Machine-learning estimates, not calculations

Formula; Space group; System; Method; Result
fluorite-type NiSi2; -; O_Ni with a neighbouring V_Ni; ML-estimated r2SCAN; long-range migration barrier 2.94 eV
TiO2; -; W(i)(+4), rutile; ML-estimated r2SCAN; migration barrier 1.73 eV
3C-SiC; -; Au_Si–V_Si pair with charge +1; estimated HSE06; activation energy for migration 4.58 eV
fluorite CaF2; -; +2 state of S in interstitial configuration; ML-estimated r2SCAN; diffusion barrier 1.35 eV
ZrN; Fm-3m; Be_Zr bound to a nearest-neighbour Zr vacancy, rock-salt; surrogate r2SCAN; energy barrier for diffusion (excluding formation) 3.28 eV
tetragonal ZrO2; -; +3 state of Ni atom at an interstitial site; ML-predicted r2SCAN; rate-limiting migration barrier 2.37 eV
C; Fd-3m; Ni interstitial with charge +2, diamond-cubic; ML-predicted HSE06; diffusion barrier 1 eV
GaAs; F-43m; migration of interstitial Mn, zinc-blende, charge 0; ML-predicted r2SCAN; migration enthalpy 0.42 eV
Cu2O; Pn-3m; Ni migration by the interstitial mechanism, cuprite, charge +3; ML-r2SCAN; migration barrier 0.75 eV
GaP; F-43m; Si_Ga + V_Ga complex with charge -2, zinc-blende; surrogate r2SCAN; energy barrier for diffusion (excluding formation) 2.49 eV
Si3N4; P63/m; interstitial B diffusion, β-phase, charge +3; surrogate HSE06; kinetic barrier to long-range diffusion 0.72 eV
ZrSiO4; I41/amd; interstitial Ga diffusion, zircon-type, charge +3; estimated r2SCAN; kinetic barrier to long-range diffusion 0.3 eV
rock-salt MgO; -; Y(i) carrying total charge +1; surrogate r2SCAN; migration barrier 1.28 eV
ZnO; P63mc; migration of interstitial lutetium, wurtzite, charge +3; surrogate r2SCAN; migration barrier 1.12 eV
rock-salt TiC; -; Pt_C + V_C complex; ML-estimated r2SCAN; long-range migration barrier 4.92 eV
BAs; F-43m; migration of interstitial Ta, zinc-blende, charge -1; ML-estimated r2SCAN; migration barrier 2.56 eV
Sc2O3; -; +3 state of O-site Br with an adjacent O vacancy, bixbyite; surrogate r2SCAN; hopping barrier for long-range diffusion 2.07 eV
ZnTe; F-43m; C on interstitial sites [-2], zinc-blende; ML-r2SCAN; kinetic barrier to long-range diffusion 0.77 eV
monoclinic HfO2; -; O-site As with an adjacent O vacancy carrying total charge +3; ML-r2SCAN; migration energy 2.71 eV
TaC; -; Si on C moving with a neighbouring V_C, rock-salt; ML-predicted r2SCAN; migration enthalpy 4.21 eV
SiO2; P3221; interstitial bromine diffusion, α-quartz, charge +3; estimated r2SCAN; migration barrier 0.85 eV
bulk 2H-WSe2; -; Fe(i), q = +2; surrogate HSE06; diffusion barrier 0.98 eV
CoSi2; Fm-3m; vacancy-mediated Te diffusion, fluorite-type, on Si's site, paired with a vacancy of Si; ML-r2SCAN; migration barrier 2.14 eV
ZnSe; F-43m; scandium migration by the vacancy mechanism, zinc-blende, on Zn's site, paired with a vacancy of Zn, charge -1; estimated r2SCAN; migration barrier 1.49 eV